# Values estimated by a neural network for known or invented materials

crystal  space group  theory  plasma frequency [eV]
NaMn3I8  R-3m  ML-r2SCAN+U+rVV10  1.36